Approximate values from a learned model.

a-SiO2/a-HfO2 interface with Tc–Te oxide interlayer (cation ratio 75:25) by ML-DFT-r2SCAN (remark: a learned potential made the glass; this method failed a lab check; the HfO2 is largely crystalline) => threshold shift -0.337 V
stack with Nb oxide between amorphous SiO2 and amorphous HfO2 by ML-DFT-r2SCAN (remark: a learned potential made the glass; this method failed a lab check; the HfO2 is largely crystalline) => threshold shift -0.238 V